Estimated by a model fitted to DFT

estimated r²SCAN+rVV10 predicts that Fm-3m Ag(110) on Pm-3m TiRu(110) has a work of separation of 2.7 J/m². estimated r²SCAN+rVV10 gives bcc Cr (110) grown on cubic ScNiBi (110) (remark: this method failed a lab check: work of separation) a work of separation of 2.8 J/m². estimated r²SCAN+rVV10 predicts that Pm-3m TiRe(110) on Pm-3m AuZn(110) has a work of separation of 4.3 J/m². estimated r²SCAN+rVV10 predicts that B2 PrCd (110) grown on tetragonal Th₂N₂Te (103) (remark: this method failed a lab check: work of separation) has a work of separation of 1.2 J/m².